Rough figures, taken from calculations and perturbed at random

Ge on Ga's site next to Si on Ga's site in β-Ga2O3 in C2/m was studied in approximate HSE06 (remark: at or just beyond a band edge in HSE06), where its transition level below conduction band (+2/0) equals -0.11 eV. Within approximate HSE06, a pair made of hydrogen in an interstitial position and boron substituting for carbon in 4H-SiC is found to have a transition level below conduction band (0/-2) of 0.07 eV.